Approximate values from a learned model for real and hypothetical materials

At the ML-r2SCAN meta-GGA level, Ba3B2S6 in C2/m (temp. 300 K) shows a k_L (no isotope scattering) of 1.15 W m-1 K-1.
According to an ML model of a dielectric-dependent hybrid+SOC, the interface of strontium hafnate with K0.5Ag0.5TaO3, pseudomorphic on La0.5Bi0.5AlO3(001) (remark: this method failed a lab check) has a VBO (first layer relative to the second layer) of -0.67 eV.
At the ML-RPBE level, the (10-1) surface of zirconium copper phosphide Zr2CuP in P21/m shows a DFT (RPBE) adsorption energy for N* of -1.15 eV.
At the ML-r²SCAN with HSE06 band edges level, Mg2Y on 4H-SiC(000-1) (remark: this method failed a lab check) shows an electron injection barrier of 1.68 eV.
At the ML-r2SCAN meta-GGA level, Sr2NiN2 in I4/mmm (at 300 K) shows a k_L (no isotope scattering) of 9.5 W m-1 K-1.
According to ML-RPBE, the (210) surface of lanthanum tantalum niobium nitride La8Ta7NbN16 in Pnma has a DFT (RPBE) adsorption energy for H* of -0.87 eV.
According to ML-r2SCAN meta-GGA, intermetallic Sc2Co12Al7 in I4/mmm has a formation enthalpy of -0.35 eV per atom.
At the ML-r²SCAN+rVV10 with HSE06 band edges level, the I-4 trinickel phosphide (110)/I41/amd scandium vanadate (100) interface (remark: this method failed a lab check) shows an electron injection barrier of 0.43 eV.